Machine-learned estimates follow: all values approximate what the named method would give, and none is a calculation or measurement. Some random noise has been added.

The relaxed work of separation (cost per unit area of detaching the film, with the impurity on the more favourable face) for the Al3Sc(111)/rutile-type MgF2(110) interface after the addition of S at a dose of 1.1e15 cm^-2 (remark: not checked against measurements), according to ML-predicted r2SCAN, is 0.11 J/m².
Result for a vacancy on the O sublattice adjacent to substitutional Cu on the Zr site in ZrO2 (P21/c), ML-predicted HSE06 level, binding energy (energy released when two neutral defects form a neutral pair): 5.66 eV.
We consider F at an interstitial site adjacent to one Cu atom in an interstitial position in Si (remark: all defects neutral), for which the ML-predicted HSE06 defect-pair binding energy is 0.9 eV.
The ML-predicted r2SCAN data give the segregation energy (negative when the best interface site is more stable than a site inside the semiconductor) for the vanadium interstitial at an interface site in the BaGe/Si(111) stack (remark: an idealized interface) as about -1.7 eV.
[ML-predicted r2SCAN] The relaxed work of separation for a film of RuAl(110) on ruthenium diboride-type RuB2(210) with 6.0 atoms of F per square nanometre at the interface (remark: not checked against measurements) is 1.7 J/m2.
The ML-predicted r2SCAN functional places the interfacial work of separation (both surfaces relaxed, impurity retained by the one that binds it more strongly) for a layer of CuAu(101) on a substrate of YOF(0001) (rhombohedral oxyfluoride structure) with 1.4e15 atoms/cm² of S sandwiched between them (remark: not checked against measurements) at about 0.0 J/m².
What does ML-predicted r2SCAN give for the dopant segregation energy of an interstitial Zn atom at the interface of YIn3 (relaxed from COD 1539399) on Si(001) (remark: an idealized interface)? -1.7 eV.
For the relaxed separation energy per unit area for an overlayer of Cu(111) on RuO2(100) (rutile structure) with N at an areal density of 11.7 nm^-2 at the buried interface (remark: not checked against measurements), the ML-predicted r2SCAN value is 0.1 J/m2.
ML-predicted HSE06 puts the pair binding strength (energy by which the neutral pair lies below its separate neutral constituents) for the nearest-neighbour configuration of Al at an interstitial site and the Ni_Ge substitutional defect in SiGe (F-43m) at about 2.3 eV.
What does ML-predicted HSE06 give for the defect-defect binding energy of SiGe with one H atom in place of a host Ge atom sitting right next to Zr occupying one Ge site (remark: all defects neutral)? about 2.2 eV.
Result for the Ir/Si(001) interface with an extra Cr atom between lattice sites (remark: an idealized interface), ML-predicted r2SCAN level, segregation energy (energy change on moving the dopant from inside the semiconductor to its most stable interface site): -2.5 eV.
Applied to Ga at a site normally held by Si at the junction of Ag and SiGe(001) (remark: an idealized interface), ML-predicted r2SCAN gives the dopant segregation energy (best interface site relative to the semiconductor interior, negative if the interface is preferred) as -0.1 eV.
The interstitial trapping energy obtained with ML-predicted HSE06 for silicon containing interstitial S attached to the In3V cluster (remark: all defects neutral) is about 4.7 eV.
With the ML-predicted HSE06 functional, the neutral complex binding energy for an extra Zn atom between lattice sites and Fe at a site normally held by Ga on neighbouring sites in β-Ga2O3 works out to 1.0 eV.
Q: What is the ML-predicted r2SCAN interfacial segregation energy (energy at the preferred interface site, taking the semiconductor interior as zero) for substitutional Al at the SiGe3(001) face beneath a layer of amorphous Dy0.6Hf0.4O1.7 (remark: an idealized interface; a learned potential made the glass)? A: -0.4 eV.
Within ML-predicted r2SCAN, the bulk-to-interface transfer energy (dopant energy at the best interface site minus that in the semiconductor) for a single Te atom replacing Si at the interface of LaSi on SiGe(001) (remark: an idealized interface) comes to -2.5 eV.
